Machine-learning estimates, not calculations

Crystal & System & Functional & E$_{b}$ for neutral pair from neutral constituents (positive means attraction) [eV] \\
\hline
4H-silicon carbide & $\mathrm{F_{C}}$-$\mathrm{O_{C}}$ pair & ML-estimated HSE06 & 1.57 \\